# Properties predicted by machine learning

ML-DFT (r2SCAN) run on LaY₃As₄O₁₆ (space group I-4, no. 82) finished: highest zone-centre LO frequency = 898 cm^-1
ML-DFT (r2SCAN) run on Ba3SrMn8P4N4 (space group Cmcm) finished: highest zone-centre LO frequency = 655 cm^-1
ML-r²SCAN+U run on Sr2GdRuO6 (space group C2/m) finished: highest zone-centre LO frequency = 740 cm^-1
ML-DFT (r2SCAN) run on RaCu₂AsS₂O₁₂ (space group Pm, no. 6) finished: highest zone-centre LO frequency = 1198 cm^-1
ML-r²SCAN+U run on LiDyMnO4 (space group Pmmn) finished: highest zone-centre LO frequency = 755 cm^-1
ML-r²SCAN+rVV10 run on CdSnAs2 (space group I-42d) finished: highest zone-centre LO frequency = 239 cm^-1
ML-DFT (r2SCAN) run on Ag₂ZnSiTe₂O₂ (space group C2, no. 5) finished: highest zone-centre LO frequency = 895 cm^-1
ML-r²SCAN+rVV10 run on ZnP₂H₁₂ (space group C2, no. 5) finished: highest zone-centre LO frequency = 2844 cm^-1
ML-DFT (r2SCAN) run on Pr3HoV4O16 (space group R3m) finished: highest zone-centre LO frequency = 960 cm^-1
ML-DFT (r2SCAN) run on Sr₃CaBr₄F₄ (space group I4/mmm, no. 139) finished: highest zone-centre LO frequency = 387 cm^-1
ML-DFT (r2SCAN) run on In₅As₃Se₃ (space group Pmm2, no. 25) finished: highest zone-centre LO frequency = 251 cm^-1
ML-r²SCAN+rVV10 run on BeBa₂Cd₂Se₅ (space group I-4m2, no. 119) finished: highest zone-centre LO frequency = 506 cm^-1
ML-r²SCAN+rVV10 run on In₃AsS₃ (space group Pmn2₁, no. 31) finished: highest zone-centre LO frequency = 350 cm^-1
ML-r²SCAN+rVV10 run on Np₂PaTe₂Pb₄I₆ (space group R3m, no. 160) finished: highest zone-centre LO frequency = 151 cm^-1
ML-DFT (r2SCAN) run on double perovskite NaCa₂IO₆ finished: highest zone-centre LO frequency = 763 cm^-1
ML-DFT (r2SCAN) run on Au₂GaAlSe₂S₂ (space group C2, no. 5) finished: highest zone-centre LO frequency = 449 cm^-1